Estimated by a model fitted to DFT

Calculations on Fd-3m Ge(110) on Pnma SrIn2O4(100) with surrogate r²SCAN+rVV10 yield a W_sep of 1.8 J/m². With surrogate r²SCAN+rVV10, we obtain for Pca21 PtGeSe(100) on I4/mmm Ba3In2O6(001) a W_sep of 1.11 J/m². Calculations on a PtGe₂(110)/Pb₂ZrTiO₆(100) [perovskite (110)] junction with surrogate r²SCAN+rVV10 (remark: this method failed a lab check: work of separation) yield a W_sep of 1.25 J/m². With surrogate r²SCAN+rVV10, we obtain for a SrRuO₃(010)/ScS(100) junction a W_sep of 3.12 J/m². With surrogate r²SCAN+rVV10, we obtain for I4/mcm Mo5Si3(101) on P-3m1 SrMg2Bi2(0001) (remark: this method failed a lab check: work of separation) a W_sep of 1.69 J/m². With surrogate r²SCAN+rVV10, we obtain for a Sc₃InN(111)/Ir(111) junction a W_sep of 5.06 J/m². With surrogate r²SCAN+rVV10, we obtain for Pnma Pt3Ge2(001) on Cmcm YGe(010) a W_sep of 2.34 J/m². Calculations on Pnma LaInO3(100) on Pm-3m CsAu(110) with surrogate r²SCAN+rVV10 yield a W_sep of 0.86 J/m². Calculations on a SnTe(111)/KLuS₂(101̄4) junction with surrogate r²SCAN+rVV10 yield a W_sep of 0.38 J/m². Calculations on P42/nmc HfO2(001) on Fm-3m NaI(100) with surrogate r²SCAN+rVV10 yield a W_sep of 0.34 J/m². With surrogate r²SCAN+rVV10, we obtain for a TaRu(111)/La₂TiO₅(001) junction (remark: this method failed a lab check: work of separation) a W_sep of 2.71 J/m². With surrogate r²SCAN+rVV10, we obtain for a Ru₂Si(001)/CuGaSe₂(110) junction (remark: this method failed a lab check: work of separation) a W_sep of 2.3 J/m². With surrogate r²SCAN+rVV10, we obtain for a cubic GeTe(110)/cubic CdSe(100) junction a W_sep of 0.41 J/m². With surrogate r²SCAN+rVV10, we obtain for Pnma TiSi(210) on R-3c Al2O3(01-12) (remark: this method failed a lab check: work of separation) a W_sep of 1.45 J/m². Calculations on a Ti₂InN(0001)/AlGaAs₂(100) [zincblende (110)] junction with surrogate r²SCAN+rVV10 (remark: this method failed a lab check: work of separation) yield a W_sep of 2.96 J/m². Calculations on Fm-3m Pt(110) on P-6m2 WN(10-10) with surrogate r²SCAN+rVV10 yield a W_sep of 2.51 J/m². Calculations on a hexagonal GaN(101̄0)/MgGeAs₂(100) junction with surrogate r²SCAN+rVV10 yield a W_sep of 1.5 J/m². Calculations on Fddd TiSi2(111) on P4/mmm CoPt(101) with surrogate r²SCAN+rVV10 yield a W_sep of 3.42 J/m². Calculations on a ZnTe(111)B/Ge₂Sb₂Te₅(0001) junction with surrogate r²SCAN+rVV10 yield a W_sep of 0.36 J/m². With surrogate r²SCAN+rVV10, we obtain for Fm-3m HfC(100) on Pnma HfSi(001) a W_sep of 2.4 J/m². Calculations on a WSi₂(001)/CaCl₂(100) junction with surrogate r²SCAN+rVV10 (remark: this method failed a lab check: work of separation) yield a W_sep of 0.45 J/m². Calculations on a TiW(111) [bcc (111)]/ZrMo₂(100) junction with surrogate r²SCAN+rVV10 yield a W_sep of 5.07 J/m². Calculations on an α-W(110)/Si(111) junction with surrogate r²SCAN+rVV10 (remark: this method failed a lab check: work of separation) yield a W_sep of 3.84 J/m². Calculations on a HfB₂(112̄0)/LaRu₂(100) junction with surrogate r²SCAN+rVV10 yield a W_sep of 4.44 J/m². With surrogate r²SCAN+rVV10, we obtain for a Ba(110)/Ta-terminated TaB₂(0001) stack (remark: this method has passed no lab check, and failed one on pairs that react) a W_sep of 1.75 J/m². Calculations on a HfS₃(001)/KSmS₂(101̄4) junction with surrogate r²SCAN+rVV10 yield a W_sep of 0.31 J/m². Calculations on a Ba₃In₂O₆(001)/tetragonal PbTiO₃(210) junction with surrogate r²SCAN+rVV10 yield a W_sep of 1.55 J/m². With surrogate r²SCAN+rVV10, we obtain for a KErS₂(0001)/hexagonal Si₃N₄(0001) junction a W_sep of 0.86 J/m². With surrogate r²SCAN+rVV10, we obtain for a RbDyO₂(0001)/SrZnO₂(001) junction a W_sep of 0.46 J/m². With surrogate r²SCAN+rVV10, we obtain for a tetragonal MoO₂(100)/BaSnF₆(011̄2) junction (remark: this method failed a lab check: work of separation) a W_sep of 0.66 J/m². With surrogate r²SCAN+rVV10, we obtain for I4/mmm Pt2Si(100) on Fm-3m ThP(100) a W_sep of 2.19 J/m². Calculations on an ErSb(100)/BaMoO₃(100) junction with surrogate r²SCAN+rVV10 yield a W_sep of 1.5 J/m².